Predictions of a model fitted to DFT for possibly hypothetical materials

ML-r²SCAN predicts that ordered BaPd₂Sn₀.₅Si₁.₅ (P-4m2) has a formation energy with SOC of -0.7 eV atom⁻¹.